Estimated by a model fitted to DFT

monoclinic HfO2 in P21/c, As on Hf's site next to Ba on Hf's site
functional: ML-HSE
remark: shallow levels aren't counted
transition level ε(−1/−3) measured from the VBM: 3.81 eV